All results below come from a machine-learned surrogate that estimates what the named method would give; none is a calculation or measurement. Some random noise has been added.

Evaluating the capture energy (drop in energy on adding one neutral interstitial to the neutral cluster) for a vacancy whose nearest neighbours include two Se in Si (Fd-3m) after capturing a single S interstitial with surrogate HSE06 gives about 4.1 eV.
Our surrogate HSE06 estimate of the pair binding energy (neutral charge states, negative if unbound) for the first-neighbour pair formed by the In-on-Si substitution and Cd at a site normally held by Si in silicon is about 0.8 eV.
Using surrogate HSE06, we find that the sequential binding energy (energy with which the preformed neutral cluster holds one further neutral interstitial) for interstitial W attached to a monovacancy with one Sn substituted in its first shell in germanium is about 2.6 eV.
The binding energy obtained with surrogate HSE06 for Si (Fd-3m) with the Au-on-Si substitution sitting right next to the Be-on-Si substitution (remark: all defects neutral) is 1.1 eV.
Evaluating the neutral binding energy (referenced to the two isolated neutral defects, positive if pairing is favoured) for the Cu interstitial and Y on a host lattice site side by side in Ge (Fd-3m) with surrogate HSE06 gives 2.7 eV.
At the surrogate HSE06 level, the binding energy (neutral pair relative to its separate neutral parts, positive if bound) for an extra S atom between lattice sites and an extra Ni atom between lattice sites on neighbouring sites in SiGe, ordered as zinc blende (the real alloy is random) is 1.3 eV.
The total complex binding energy (summed formation energies of the neutral constituents minus that of the neutral cluster) obtained with surrogate HSE06 for a cluster of three Sb and one Ga substituted next to a vacancy in silicon is 6.6 eV.
For a system consisting of substitutional Sb in the first coordination shell of an interstitial N atom in Ge, the surrogate HSE06 defect binding energy (pair and separate parts all uncharged, positive means bound) is about 0.4 eV.
Surrogate HSE06 | the vacancy-centred In2Se2V cluster in silicon (remark: all defects neutral) | cumulative binding energy | about 7.9 eV
Property: neutral binding energy (referenced to the two isolated neutral defects, positive if pairing is favoured); system: a single Y atom replacing Si adjacent to Mo occupying one Si site in silicon; surrogate HSE06 value: 2.7 eV.
Going by surrogate HSE06, the pair binding energy (neutral charge states, negative if unbound) for an interstitial Hf atom paired with one Cu atom in an interstitial position at nearest-neighbour distance in germanium should be 1.2 eV.
Next is a vacancy decorated with two B on adjacent substitutional sites in Si (Fd-3m) with an extra Pd atom between lattice sites attached, where surrogate HSE06 puts the interstitial binding energy (relative to the existing neutral cluster and a distant neutral interstitial, positive if bound) at about 3.43 eV.
We consider substitutional O on the Ge site immediately neighbouring Se on the Ge sublattice in SiGe, ordered as zinc blende (the real alloy is random) (remark: all defects neutral), for which the surrogate HSE06 pairwise binding energy is about 1.5 eV.
Estimated defect binding energy (pair and separate parts all uncharged, positive means bound) for the Nb_Si substitutional defect next to F at an interstitial site in silicon (surrogate HSE06): 2.2 eV.
Density functional theory with surrogate HSE06 puts the overall binding energy for the vacancy-dopant cluster SeN2V in silicon (remark: all defects neutral) at 7.7 eV.
If you need the neutral-pair binding energy for a single Cr interstitial immediately neighbouring N on a host lattice site in Ge, surrogate HSE06 gives about 3.2 eV.
For the S_Ge substitutional defect directly beside Ba occupying one Si site in SiGe, ordered as zinc blende (the real alloy is random), the complex binding energy (sum of the two neutral formation energies minus that of the neutral pair) at the surrogate HSE06 level of theory is 3.20 eV.
We report the surrogate HSE06 total binding energy (neutral cluster relative to all its separate neutral parts, positive if bound) for a vacancy with three Bi and one Te on neighbouring lattice sites in germanium as 7.11 eV.
